Estimated by a model fitted to DFT

{"compound": "ordered Hf0.5Zr0.5O2", "space_group": "Pc, no. 7", "system": "Si(Zr)-Ta(Hf) associate, long-range-ordered alloy", "method": "ML-estimated HSE06 hybrid DFT", "complex binding energy ((Si(Zr)–Ta(Hf))^2- from Si(Zr)^2- + Ta(Hf)^0, positive if bound) [eV]": 0.25}
{"compound": "CuAu-type In0.5Ga0.5As", "system": "Ge(Ga)-Sb(In) associate, long-range-ordered alloy", "method": "surrogate HSE06 hybrid DFT", "complex binding energy ((Ge(Ga)–Sb(In))^3+ from Ge(Ga)^+ + Sb(In)^2+, positive if bound) [eV]": -0.57}
{"compound": "m-HfO2", "system": "La(Hf)-F(i) associate", "method": "estimated HSE06 hybrid DFT", "complex binding energy ((La(Hf)–F(i))^0 from La(Hf)^0 + F(i)^0, positive if bound) [eV]": 1.79}
{"compound": "zinc-blende GaAs", "space_group": "F-43m", "system": "F on As's site next to In on Ga's site", "method": "surrogate HSE06 hybrid DFT", "complex binding energy (neutral pair from neutral constituents, positive if bound) [eV]": 0.62}
{"compound": "α-quartz SiO2", "space_group": "P3221, no. 154", "system": "Sr(Si)-Si(i) associate", "method": "surrogate HSE06 hybrid DFT", "complex binding energy ((Sr(Si)–Si(i))^- from Sr(Si)^2- + Si(i)^+, positive if bound) [eV]": 3.67}
{"compound": "cubic Y2O3", "space_group": "Ia-3, no. 206", "system": "Li(Y)-Te(O) associate", "method": "surrogate HSE06 hybrid DFT", "complex binding energy (neutral pair from neutral constituents, positive if bound) [eV]": 4.18}
{"compound": "cadmium telluride (CdTe)", "system": "B(Cd)-F(Te) associate", "method": "estimated HSE06 hybrid DFT", "complex binding energy ((B(Cd)–F(Te))^2+ from B(Cd)^+ + F(Te)^+, positive if bound) [eV]": -0.05}
{"compound": "zinc blende Si0.5Ge0.5", "system": "pair made of substitutional N on the Si site and the vanadium interstitial, long-range-ordered alloy", "method": "estimated HSE06 hybrid DFT", "complex binding energy (p-type limit, E_F = E_v, positive if bound) [eV]": 0.73}
{"compound": "monoclinic ZrO2", "space_group": "P21/c, no. 14", "system": "W(Zr)-Cu(i) associate", "method": "surrogate HSE06 hybrid DFT", "complex binding energy ((W(Zr)–Cu(i))^3- from W(Zr)^- + Cu(i)^- + e⁻, positive if bound) [eV]": 0.58}
{"compound": "θ-Al2O3", "system": "Ge(Al)-Zn(Al) associate", "method": "estimated HSE06 hybrid DFT", "complex binding energy ((Ge(Al)–Zn(Al))^+ from Ge(Al)^+ + Zn(Al)^0, positive if bound) [eV]": 0.06}
{"compound": "magnesium oxide (MgO)", "system": "C(i)-O(i) associate", "method": "ML-HSE06 hybrid DFT", "complex binding energy ((C(i)–O(i))^0 from C(i)^0 + O(i)^0, positive if bound) [eV]": 1.36}
{"compound": "Si", "system": "pair made of the C interstitial and the vanadium interstitial", "method": "ML-HSE06 hybrid DFT", "complex binding energy ((C(i)–vanadium(i))^- from C(i)^- + vanadium(i)^0, positive if bound) [eV]": 2.24}
{"compound": "indium phosphide (InP)", "system": "Mg(In)-Mo(In) associate", "method": "ML-estimated HSE06 hybrid DFT", "complex binding energy ((Mg(In)–Mo(In))^2+ from Mg(In)^- + Mo(In)^3+, positive if bound) [eV]": 0.71}
{"compound": "4H-SiC", "space_group": "P63mc", "system": "Pd on C's site next to Ru on C's site", "method": "estimated HSE06 hybrid DFT", "complex binding energy ((Pd(C)–Ru(C))^0 from Pd(C)^- + Ru(C)^+, positive if bound) [eV]": 1.64}
{"compound": "gallium nitride (GaN)", "system": "Cl(N)-Ga(i) associate", "method": "estimated HSE06 hybrid DFT", "complex binding energy (neutral pair from neutral constituents, positive if bound) [eV]": 0.68}
{"compound": "Ge", "system": "Cl(Ge)-In(Ge) associate", "method": "ML-predicted HSE06 hybrid DFT", "complex binding energy (E_F = E_v + E_g/2, positive if bound) [eV]": 1.4}